Estimates for ideal, clean interfaces

Formula	Theory	Remark	Work of separation [J/m²]
tetragonal CuBSe2(110) on cubic C(110)	ML-r2SCAN+rVV10	-	1.47
Fm-3m Al(111) on Fddd TiSi2(111)	ML-r2SCAN+rVV10	-	1.7
tetragonal YB4(110) on kagome CoSn(10-10)	ML-r2SCAN+rVV10	-	3.15
Fd-3m Ti2C(110) on Pm-3m LuPd(100)	ML-r2SCAN+rVV10	-	3.48
orthorhombic Y4C5(100) on FeB-type ZrGe(001)	ML-r2SCAN+rVV10	-	1.45
η′-Cu6Sn5(001) on cubic TmMg(100)	ML-r2SCAN+rVV10	-	2.82
fcc Cu(111) on tetragonal Ta2Ni(110)	ML-r2SCAN+rVV10	-	4.61
hexagonal WS2(0001) on rhombohedral ScCl3(0001)	ML-r2SCAN+rVV10	-	0.21
cubic TaC(100) on cubic YMg(110)	ML-r2SCAN+rVV10	-	2.62
cubic YIr2(110) on cubic ZrO2(110)	ML-r2SCAN+rVV10	this method failed a lab check: work of separation	2.34
monoclinic TaS3(10-1) on rhombohedral YOF(0001)	ML-r2SCAN+rVV10	this method failed a lab check: work of separation	0.25
orthorhombic Pd3B(001) on tetragonal Na2HgO2(110)	ML-r2SCAN+rVV10	this method failed a lab check: work of separation	1.28